A fitted model's guesses for known or invented materials (not calculations):

We ran ML-r2SCAN meta-GGA on HfTaPb4 in Cmmm, no. 65 and found that its estimated bandgap is 0.00 eV.